According to ML-r²SCAN, AgCd2AlO4 in I-42m has a max. coupling kt² of 3.46 %.